Output of a DFT surrogate for materials that may not exist:

We ran ML-r2SCAN+rVV10 on MnTiF₈ in C2/m, No. 12 and found that its electron effective mass m* is 3.1 m_0.
When KNaCeCl₆ in P3̄1c, No. 163 is calculated with ML-r2SCAN+rVV10, the electron effective mass m* is 48 m_0.
We ran ML-r2SCAN+U+rVV10 on Cs₆VCl₈ in Fm3̄m, No. 225 and found that its electron effective mass m* is 0.77 m_0.
When Sr₃BrCl₅ in C2/m, No. 12 is calculated with ML-r2SCAN+rVV10, the electron effective mass m* is 0.50 m_0.